# Values estimated by a neural network for real and hypothetical materials (not simulated directly)

We ran ML-r²SCAN + spin-orbit coupling on YScCS in P63mc, no. 186 and found that its conduction spin splitting coefficient α is 0.0370 eV Å. We ran ML-r²SCAN + spin-orbit coupling on Sn2PbTe3 in Pna21, no. 33 and found that its conduction spin splitting coefficient α is 1.0735 eV Å.